Neural-network predictions

Q: What does ML-r²SCAN give for InNbMoO7 (P21/m, No. 11) (evaluated at temperature T = 300 K)?
A: The monoisotopic lattice thermal conductivity is 3.19 W/m-K.

Q: What does ML-r²SCAN give for CaGe2O5 (P-1) (at 300 K)?
A: The monoisotopic lattice thermal conductivity is 6.9 W/m-K.

Q: What does ML-r²SCAN+rVV10 give for MnSnSb2 (I-42d) (temperature: 300)?
A: The κL (avg., isotopically pure, 300 K, r2SCAN-BTE) is 6.5 W/m-K.

Task: estimate the ML-r²SCAN result for K3Na2Mg3TlF12 (C2/c, No. 15) (evaluated at temperature T = 300 K).
Answer: monoisotopic lattice thermal conductivity 1.27 W/m-K

Q: What does ML-r²SCAN+rVV10 give for Rb6GaSb3 (P21/m, No. 11) (evaluated at temperature T = 300 K)?
A: The monoisotopic lattice thermal conductivity is 0.40 W/m-K.

Q: What does ML-r²SCAN+rVV10 give for Sr2Ca5Be10P12 (P2/c, No. 13) (evaluated at temperature T = 300 K)?
A: The monoisotopic lattice thermal conductivity is 5.6 W/m-K.

Q: What does ML-r²SCAN+U give for Ba2Mn(AsO4)2 (P21) (at 300 K)?
A: The monoisotopic lattice thermal conductivity is 1.09 W/m-K.

Task: estimate the ML-r²SCAN result for LaPrTlGaTe4 (C2/c, No. 15) (evaluated at temperature T = 300 K).
Answer: monoisotopic lattice thermal conductivity 0.53 W/m-K

Q: What does ML-r²SCAN give for Na8GeP4 (Fd-3m, No. 227) (evaluated at temperature T = 300 K)?
A: The monoisotopic lattice thermal conductivity is 1.59 W/m-K.

Task: estimate the ML-r²SCAN+rVV10 result for Ba4SnN4 (P42/nmc, No. 137) (evaluated at temperature T = 300 K).
Answer: monoisotopic lattice thermal conductivity 1.33 W/m-K

Task: estimate the ML-r²SCAN result for RbTlSiS3 (C222, No. 21).
Answer: κL (avg., isotopically pure, 300 K, r2SCAN-BTE) 0.49 W/m-K

Q: What does ML-r²SCAN give for ZnGa4AsP3O13 (P3m1, No. 156) (temperature: 300)?
A: The κL (avg., isotopically pure, 300 K, r2SCAN-BTE) is 3.9 W/m-K.